Machine-learning estimates, not calculations

formula	method	remark	work of separation W_sep [J/m^2]
rhombohedral PdCoO₂(01-15)/L12 CuAu₃(111)	ML-predicted r2SCAN+rVV10	-	2.08
Pm-3m NiAl(111) on F-43m CuI(111)A	ML-predicted r2SCAN+rVV10	this method failed a lab check: work of separation	1.63
monoclinic MoO₂(100)/CrB-type TaB(111)	ML-predicted r2SCAN+rVV10	-	2.63
Fm-3m Al(110) on R-3m KDyS2(10-14)	ML-predicted r2SCAN+rVV10	this method failed a lab check: work of separation	0.83
C2/m Lu2Si2O7(010) on Fm-3m CaF2(111)	ML-predicted r2SCAN+rVV10	-	1.06
hexagonal Pm(0001)/cubic HfN(100)	ML-predicted r2SCAN+rVV10	-	2.14
cubic Ca₃SnO(110)/cubic KBr(110)	ML-predicted r2SCAN+rVV10	-	0.67
fcc Pd(100)/paraelectric BaAl₂O₄(0001)	ML-predicted r2SCAN+rVV10	this method failed a lab check: work of separation	1.34
cubic ScAl₃(100)/cubic CrN(100)	ML-predicted r2SCAN+rVV10	this method failed a lab check: work of separation	2.48
I4/mmm TiAl3(112) on R3m NiS(10-11)	ML-predicted r2SCAN+rVV10	-	2.56
Pa-3 PdAs2(110) on Fd-3m Si(100)	ML-predicted r2SCAN+rVV10	this method failed a lab check: work of separation	1.9
Pnma TlF3(010) on Pnma GeS(100)	ML-predicted r2SCAN+rVV10	-	0.6
P63/mmc Zn(10-10) on I-42m Ag2BaGeS4(110)	ML-predicted r2SCAN+rVV10	this method failed a lab check: work of separation	0.98
Pm-3m LiTl(100) on P-3m1 SiTe2(0001)	ML-predicted r2SCAN+rVV10	-	1.47
orthorhombic Co₂Si(001)/β′-TaRu(101)	ML-predicted r2SCAN+rVV10	-	4.5
monoclinic Co₂Al₉(101)/hcp Lu(10-11)	ML-predicted r2SCAN+rVV10	-	3.43
P6/mmm YSi2(10-11) on Pnma IrSi(010)	ML-predicted r2SCAN+rVV10	-	2.88
cubic SrTl(100)/orthorhombic Pt₂Ge₃(100)	ML-predicted r2SCAN+rVV10	-	2.1
orthorhombic CrB(010)/cubic BaSnO₃(100)	ML-predicted r2SCAN+rVV10	this method failed a lab check: work of separation	3.64
cubic CuI(110)/monoclinic As₂S₃(010)	ML-predicted r2SCAN+rVV10	-	0.33
hexagonal BN(0001)/cubic InAs(111)A	ML-predicted r2SCAN+rVV10	-	0.34
orthorhombic ScSi(001)/cubic GaP(100)	ML-predicted r2SCAN+rVV10	this method failed a lab check: work of separation	2.09
cubic Mg₂Sn(111)/rhombohedral Sb₂TeSe₂(0001)	ML-predicted r2SCAN+rVV10	-	0.47
orthorhombic NiSi(001)/cubic Ca₃BiN(100)	ML-predicted r2SCAN+rVV10	this method failed a lab check: work of separation	2.26